Pm-3m ScRh3(111)/F-43m GaAs(110) interface by ML-r²SCAN+rVV10 (remark: this method failed a lab check) -> separation work 2.7 J/m²
P4/mmm CoPt(101)/P6_3/mmc Zr3Al3C5(0001) interface by ML-r²SCAN+rVV10 (remark: this method failed a lab check) -> separation work 3.6 J/m²
Cmcm TiSi2(010) on P21/c Ag2SiS3(001) by ML-r²SCAN+rVV10 (remark: this method failed a lab check) -> separation work 1.4 J/m²
Fd-3m PrMg2(110)/P-1 In4Sn3O12(01-1) interface by ML-r²SCAN+rVV10 (remark: this method failed a lab check) -> separation work 3.6 J/m²
P-3m1 Ba5Ta4O15(0001) on Pna21 MgSiN2(010), fit 2 by ML-r²SCAN+rVV10 (remark: this method failed a lab check) -> separation work 0.9 J/m²
P21/m NbSe3(001) on Im-3m Ir3Ge7(110) by ML-r²SCAN+rVV10 (remark: this method failed a lab check) -> separation work 1.0 J/m²
P6_3/mmc Mg(0001)/R-3c InF3(01-12) interface by ML-r²SCAN+rVV10 (remark: this method failed a lab check) -> separation work 2.1 J/m²
I-42d AgGaS2(101) on P-6m2 MoP(10-10) by ML-r²SCAN+rVV10 (remark: this method failed a lab check) -> separation work 1.0 J/m²
Fm-3m ScSb(100)/C2/m NbSb2(20-1) interface by ML-r²SCAN+rVV10 (remark: this method failed a lab check) -> separation work 1.0 J/m²
F-43m CdSe(111)A/R-3m B(10-11) interface by ML-r²SCAN+rVV10 (remark: this method failed a lab check) -> separation work 1.9 J/m²
Pnma PtSi(011) on I4/mmm Ba2SnO4(001) by ML-r²SCAN+rVV10 (remark: this method failed a lab check) -> separation work 1.4 J/m²
Fm-3m Ca(100) on Fm-3m NaBr(100) by ML-r²SCAN+rVV10 (remark: this method failed a lab check) -> separation work 0.3 J/m²
P4/mcc NbTe4(100)/R-3m LiPb(10-11) interface by ML-r²SCAN+rVV10 (remark: this method failed a lab check) -> separation work 0.9 J/m²
Fm-3m K2O(111)/Fd-3m ZnGa2O4(111) interface by ML-r²SCAN+rVV10 (remark: this method failed a lab check) -> separation work 2.3 J/m²
P6/mmm NbB2(10-11)/P4/nmm SnO(001) interface by ML-r²SCAN+rVV10 (remark: this method failed a lab check) -> separation work 0.9 J/m²
Pm-3m CsBr(100) on Pnnm CuSe2(010) by ML-r²SCAN+rVV10 (remark: this method failed a lab check) -> separation work 0.3 J/m²
Pm-3m TmIn3(111)/P6_3/mmc WS2(0001) interface by ML-r²SCAN+rVV10 (remark: this method failed a lab check) -> separation work 0.5 J/m²
P4_2/nmc HfO2(001)/4H SiC(0001)B interface, coincidence cell 2 by ML-r²SCAN+rVV10 (remark: this method failed a lab check) -> separation work 3.0 J/m²
P42/nmc ZrO2(100) on Pnma BaCO3(001) by ML-r²SCAN+rVV10 (remark: this method failed a lab check) -> separation work 1.2 J/m²
I4/mcm Ta5Ge3(101)/I4/mmm Sr3Ti2O7(001) interface by ML-r²SCAN+rVV10 (remark: this method failed a lab check) -> separation work 1.7 J/m²
Pm-3m CsCl(110) on R-3m RbSmO2(10-14) by ML-r²SCAN+rVV10 (remark: this method failed a lab check) -> separation work 0.4 J/m²
P-3m1 Co2AlSi2(0001)/R-3m La2GeI2(0001) interface by ML-r²SCAN+rVV10 (remark: this method failed a lab check) -> separation work 0.3 J/m²
P-3m1 TiSe2(0001)/F-43m BP(110) interface by ML-r²SCAN+rVV10 (remark: this method failed a lab check) -> separation work 0.3 J/m²
Pnma GeSe(100)/4H SiC(0001)A interface by ML-r²SCAN+rVV10 (remark: this method failed a lab check) -> separation work 2.5 J/m²